Surrogate-model predictions

compound	method	remark	work of separation [J/m²]
cubic HfW<sub>2</sub>(100) grown on cubic HfRu(100)	ML-r2SCAN+rVV10	-	5.4
β-Co(100) grown on tetragonal zinc germanium arsenide (100)	ML-r2SCAN+rVV10	this method failed a lab check: work of separation	2.7
cubic rubidium fluoride (100) grown on rhombohedral sodium azide (01-12)	ML-r2SCAN+rVV10	-	0.3
L12 ScRh<sub>3</sub>(100) grown on antifluorite sodium oxide (111)	ML-r2SCAN+rVV10	this method failed a lab check: work of separation	0.7
B2 HoHg(100) grown on monoclinic tantalum triselenide (001)	ML-r2SCAN+rVV10	-	2.6
cubic germanium telluride (110) grown on rhombohedral Ba<sub>3</sub>W<sub>2</sub>O<sub>9</sub>(01-12)	ML-r2SCAN+rVV10	-	0.5
Ca(111) on Sr-ended SrZrO3(101) (orthorhombic perovskite structure)	ML-r2SCAN+rVV10	this method failed a lab check: a work of adhesion's change between two substrates	0.9
cubic Laves phase LuIr<sub>2</sub>(100) grown on fcc copper(111)	ML-r2SCAN+rVV10	-	3.6
tetragonal Ta<sub>5</sub>Ge<sub>3</sub>(110) grown on trigonal CaZn<sub>2</sub>As<sub>2</sub>(0001)	ML-r2SCAN+rVV10	this method failed a lab check: work of separation	2.2
F-43m InSb(100) on F-43m TbNiSb(110)	ML-r2SCAN+rVV10	-	1.3
MgCu2-type YNi<sub>2</sub>(111) grown on cubic NiMnSb(100)	ML-r2SCAN+rVV10	-	3.3
chalcopyrite magnesium germanium arsenide (001) grown on orthorhombic barium cerate (010)	ML-r2SCAN+rVV10	-	1.2
monoclinic hafnium tritelluride (001) grown on monoclinic HgCdO<sub>2</sub>(11-1)	ML-r2SCAN+rVV10	this method failed a lab check: work of separation	0.5
orthorhombic sodium pentasulfide (110) grown on rhombohedral bismuth ferrite (11-20)	ML-r2SCAN+rVV10	-	0.7
hexagonal hafnium(10-10) grown on rhombohedral RbDyS<sub>2</sub>(10-14)	ML-r2SCAN+rVV10	this method failed a lab check: work of separation	1.7
β-Co(111) grown on tetragonal CuBSe<sub>2</sub>(110)	ML-r2SCAN+rVV10	this method failed a lab check: work of separation	1.8